# Neural-network predictions for known or invented materials (not calculations)

GaYOxNy glass (Ga:Y = 60:40, O:N = 64:36) / ML-r2SCAN (remark: a learned potential made the glass) / formation energy per atom -2.14 eV atom⁻¹
Ga0.05Si0.21As0.47Se0.27 glass / ML-r²SCAN+D3 (remark: a learned potential made the glass) / formation energy per atom -0.12 eV atom⁻¹
As0.13Sb0.13Se0.74 glass / ML-r²SCAN+D3 (remark: a learned potential made the glass) / formation energy per atom -0.01 eV atom⁻¹
GeAlTaYOxNy glass (Ge:Al:Ta:Y = 60:28:7:5, O:N = 94:6) / ML-r2SCAN (remark: a learned potential made the glass) / formation energy per atom -2.39 eV atom⁻¹
SiYOxNy glass (Si:Y = 50:50, O:N = 89:11) / ML-r2SCAN (remark: a learned potential made the glass) / formation energy per atom -3.16 eV atom⁻¹
Al0.41Si0.23Y0.22Ti0.14O1.685 glass / ML-r2SCAN (remark: a learned potential made the glass) / formation energy per atom -3.25 eV atom⁻¹
Si0.36Al0.35Y0.29O1.68 glass / ML-r2SCAN (remark: a learned potential made the glass) / formation energy per atom -3.26 eV atom⁻¹
Si0.4Y0.3La0.16Sc0.14O1.7 glass / ML-r2SCAN (remark: a learned potential made the glass) / formation energy per atom -3.45 eV atom⁻¹
amorphous Ge22Si17Se61 / ML-r²SCAN+D3 (remark: a learned potential made the glass) / formation energy per atom -0.28 eV atom⁻¹
amorphous Mg50Ge50 oxynitride with 38% N / ML-r2SCAN (remark: a learned potential made the glass) / formation energy per atom -1.83 eV atom⁻¹
Ge0.11Sb0.1N0.06S0.73 glass / ML-r²SCAN+D3 (remark: a learned potential made the glass) / formation energy per atom -0.15 eV atom⁻¹
SiYAlOxNy glass (Si:Y:Al = 36:36:28, O:N = 80:20) / ML-r2SCAN (remark: a learned potential made the glass) / formation energy per atom -2.90 eV atom⁻¹
amorphous Sb9Ga4Ge3S84 / ML-r²SCAN+D3 (remark: a learned potential made the glass) / formation energy per atom -0.05 eV atom⁻¹
Zn0.47Y0.42Si0.11O1.32 glass / ML-r2SCAN (remark: a learned potential made the glass) / formation energy per atom -2.80 eV atom⁻¹
SiYOxNy glass (Si:Y = 61:39, O:N = 80:20) / ML-r2SCAN (remark: a learned potential made the glass) / formation energy per atom -2.86 eV atom⁻¹
amorphous S45La22Mg19Al14 oxide / ML-r2SCAN (remark: a learned potential made the glass) / formation energy per atom -2.85 eV atom⁻¹